Estimates for ideal, clean interfaces

Formula  Functional  Ideal work of separation [J/m^2]
Li(110) [Im-3m] covered by NbAu<sub>2</sub>(11-20) [P6/mmm]  estimated r2SCAN+rVV10  2.6
CaHBr(001) [P4/nmm] covered by ZnSe(110) [F-43m]  estimated r2SCAN+rVV10  0.2